# ML estimates for possibly hypothetical materials

monoclinic Ga2 Pr3 Sm3 Te17 Zn5 (Cc) | ML-r2SCAN+rVV10 and r2SCAN | largest longitudinal d: 6.7 pC/N
CaZnS2 (Pna21), Zn vacancy, in the growth that favours it most | ML-r2SCAN with HSE06 band edges (remark: further charges may be stable) | formation energy with Fermi level at valence band top (charge +1): 1.50 eV
amorphous Co64B30Si6 | ML-r2SCAN meta-GGA (remark: a learned potential made the glass) | mean coordination: 11.8
Zr3RuZn3 (C2/m) | ML-r2SCAN meta-GGA | reflectance (633 nm): 55.7 %
orthorhombic Ru3 Sn1 (Cmcm) | ML-r2SCAN meta-GGA | states at Fermi level: 0.74 per eV per atom
melilite-type distrontium zinc disilicate | ML-r2SCAN meta-GGA | birefringence: 0.014
La3Mn2Ge2N3 (I4/mmm) | ML-r2SCAN meta-GGA | longitudinal sound speed: 5.32 km/s
monoclinic Li1 O6 Pr2 Sb1(010) surface (P21/c), from the bulk band edges | ML-r2SCAN meta-GGA (remark: 4f levels left out) | electron affinity: 2.12 eV
monoclinic Cl2 F4 Rb2 W1 (C2/m) | ML-r2SCAN+U shifted to the HSE06 gap | refractive index at 589 nm (along c): 1.68
orthorhombic Ag2 Ca1 Ga1 (Cmcm) | ML-r2SCAN meta-GGA | interband ε2 (1.5 eV): 21.5
orthorhombic Ag10 Hf6 Pt15 Sc9 (Imm2) | ML-r2SCAN meta-GGA | sunlight absorbed by an opaque piece: 44.3 %
Y2Ni3Si2 (C2/m) | ML-r2SCAN meta-GGA | Debye temperature of the mean phonon frequency: 381 K
Fr2AgCrF6 (Immm) | ML-r2SCAN+U | mean field temperature: 2.9 K
orthorhombic Ge3 Ir1 O8 (Immm), at 300 K | ML-r2SCAN meta-GGA | four phonon percent of heat carrying phonons scattering: 3.12
monoclinic As1 Au2 Ba9 Ca2 P4 (Cm) | ML-r2SCAN+rVV10 | interband ε2 (0.5 eV): 7.2
hexagonal C18 Y1(0001) surface (P-62m) | ML-r2SCAN+rVV10 | tensile surface stress averaged over directions: 0.54 N/m